Estimated by a model fitted to DFT

Crystal & Functional & Remark & Work of separation [J/m^2] \\
\hline
Os(0001) on NiSi2(110) (fluorite structure) & estimated r²SCAN+rVV10 & this method has passed no lab check, and failed one on pairs that react & 4.2 \\
CoAl(110) bonded to BaO-ended cubic perovskite-type BaZrO3(001) & estimated r²SCAN+rVV10 & this method failed a lab check: a work of adhesion's change between two substrates & 0.8 \\
LaCuO3(01-12) covered by NdPt2(100) & estimated r²SCAN+rVV10 & - & 5.5 \\
Hf2Ge(101) covered by Cu3Au(100) & estimated r²SCAN+rVV10 & - & 3.5 \\
CuS2(100) covered by Cr(100) & estimated r²SCAN+rVV10 & - & 4.1 \\
CuScO2(11-22) covered by Ga2AsP(100) [zincblende (110)] & estimated r²SCAN+rVV10 & - & 1.2 \\
NiB(111) covered by TiB(101) & estimated r²SCAN+rVV10 & - & 4.5 \\
Pm-3m YPt3(100) on P213 ZrOS(100) & estimated r²SCAN+rVV10 & this method failed a lab check: work of separation & 2.5 \\
RhTe(10-11) covered by Pd3Te2(110) & estimated r²SCAN+rVV10 & - & 1.7 \\
LiI(110) covered by NbSe3(001) & estimated r²SCAN+rVV10 & this method failed a lab check: work of separation & 0.3 \\
Ti3InN(111) covered by ScAl3(111) & estimated r²SCAN+rVV10 & - & 3.3 \\
P63/mmc NiSb(10-11) on Im-3m Na(110) & estimated r²SCAN+rVV10 & - & 1.4 \\
Pm-3m PrB6(111) on Fm-3m HoTe(100) & estimated r²SCAN+rVV10 & - & 1.2 \\
La(001) bonded to rutile-type MgF2(100) & estimated r²SCAN+rVV10 & this method failed a lab check: a work of adhesion's change between two substrates & 0.5 \\
ZrNi3(0001) covered by Sc2C(01-11) & estimated r²SCAN+rVV10 & - & 2.9 \\
Ni3Ge(110) covered by Y5Si3(10-10) & estimated r²SCAN+rVV10 & - & 4.2 \\
ZnSe2(100) covered by BaHBr(001) & estimated r²SCAN+rVV10 & - & 0.5 \\
Ru2B3(10-10) covered by DyH2(110) & estimated r²SCAN+rVV10 & - & 2.4 \\
Immm V3B4(112) on Pmmn TaNi3(010) & estimated r²SCAN+rVV10 & - & 4.7 \\
KPrS2(10-14) covered by Ni3Sn4(001) & estimated r²SCAN+rVV10 & this method failed a lab check: work of separation & 0.7 \\
HoHg(110) covered by Pt(110) & estimated r²SCAN+rVV10 & - & 4.5 \\
Lu2Ti2O7(110) covered by monoclinic HfO2(10-1) & estimated r²SCAN+rVV10 & - & 2 \\
Pmmn TaNi3(010) on I4/mcm Ir3Si(101) & estimated r²SCAN+rVV10 & - & 5.3 \\
P-3m1 SrMg2Sb2(0001) on P21 Te2O5(001) & estimated r²SCAN+rVV10 & - & 0.9 \\
CuAu(101) bonded to ilmenite-type ZnTiO3(0001) & estimated r²SCAN+rVV10 & this method failed a lab check: a work of adhesion's change between two substrates & 1 \\
P-6m2 LiPd(0001) on Fm-3m Co(100) & estimated r²SCAN+rVV10 & - & 3.2 \\
TmMg(110) covered by Ag(100) & estimated r²SCAN+rVV10 & - & 2.4 \\
CuPd(110) on TiAl-ended Ti3AlC(001) (antiperovskite structure) & estimated r²SCAN+rVV10 & this method has passed no lab check, and failed one on pairs that react & 3.8 \\
Zr(0001) bonded to SiC(110) (zinc blende type) & estimated r²SCAN+rVV10 & this method failed its lab check & 4 \\
GaAs(110) covered by HfRu(110) & estimated r²SCAN+rVV10 & this method failed a lab check: work of separation & 2.6 \\
Cu2ZnSiS4(010) covered by Ca4P2O(110) & estimated r²SCAN+rVV10 & - & 0.8 \\
rhombohedral MoS2(0001) covered by LiGa(111) & estimated r²SCAN+rVV10 & this method failed a lab check: work of separation & 0.5 \\